# Output of a DFT surrogate for possibly hypothetical materials

glassy HfO₂-ZnO (molar ratio 86:14)
functional: ML-r²SCAN+rVV10
remark: a learned potential made the glass
formation energy: -3.51 eV/atom

a-Al19.5Si14.1La7.9O37.5N21.1
functional: ML-DFT (r2SCAN)
remark: a learned potential made the glass
formation energy: -2.47 eV/atom